Machine-learning estimates, not calculations

GaP (F-43m), mobile interstitial W [+1], zinc-blende | estimated r2SCAN | activation energy for migration: 1.19 eV
monoclinic hafnium(IV) oxide, titanium atom occupying a hafnium lattice site complexed with vanadium at an interstitial site | ML-predicted HSE06 | binding energy E_b for neutral defects (positive if bound): 1.2 eV
BN (F-43m), missing N atom next to a Mn_i interstitial | ML-predicted HSE06 (remark: shallow levels aren't counted) | -1/-2 charge-state transition energy above the VBM: 5.75 eV
β-Si3N4, Hf on Si's site next to Y on Si's site | ML-HSE06 (remark: shallow levels aren't counted) | 0/-1 level, VBM-referenced: 1 eV
monoclinic ZrO2 (P21/c), Cu on Zr's site next to I on O's site | ML-estimated HSE06 | binding energy evaluated at the host's own trapped hole's level: 2.1 eV
4H-SiC, Ga_C-Ga_Si complex | surrogate HSE06 | binding energy (positive if they attract) (Ga_C(+1) + Ga_Si(0) → Ga_C–Ga_Si(+1)): 1.48 eV
rutile SnO2 (P42/mnm), Nb on Sn's site next to O on Sn's site | ML-HSE06 | charge-conserving binding energy for Nb_Sn(+1) + O_Sn(0) → Nb_Sn–O_Sn(+1): 0.77 eV
theta-Al2O3, H_i defect as a nearest neighbour of I at a site normally held by O | surrogate HSE06 (remark: shallow levels aren't counted) | transition level above valence band (+2/0): 3.72 eV
bulk 2H-WSe2, substitutional Mg on the W site and Cu at an interstitial site side by side | ML-HSE06 | binding energy of the pair in charge state +1: 0.51 eV
β-Ga2O3 (C2/m), Hf on Ga's site next to interstitial Cl | estimated HSE06 (remark: shallow levels aren't counted) | transition level above valence band (+1/0): 2.98 eV
α-quartz SiO2 (P3221), Sc_Si-Li_i complex | ML-estimated HSE06 (remark: shallow levels aren't counted) | thermodynamic +1/0 level above the valence band: 0.57 eV
diamond cubic Si, first-neighbour pair formed by Pd at a site normally held by Si and a single C interstitial | ML-predicted HSE06 | energy lowering upon pairing, Pd_Si(+1) + C_i(0) → Pd_Si–C_i(+1): 1.42 eV